Crystal & Theory & Remark & Young's modulus (Y) [GPa] \\
\hline
amorphous Nb0.52Ti0.24Ta0.24O2.38 & ML-r2SCAN+rVV10 & a learned potential made the glass & 82 \\
amorphous Hf0.38Sr0.37Zr0.16Al0.09O1.58 & ML-r2SCAN+rVV10 & a learned potential made the glass & 95 \\